Calculated results with some random noise added

wurtzite AlN, C_N-Li_Al associate | approximate HSE06 hybrid DFT (remark: C_N–Li_Al can rearrange into a lower defect) | charge-state transition level (2-/3-) referenced to the VBM 4.48 eV
monoclinic HfO2 (space group P21/c), Nb on Hf's site next to a vacancy of O | approximate HSE06 hybrid DFT | charge-state transition level (2-/3-) referenced to the VBM 5.67 eV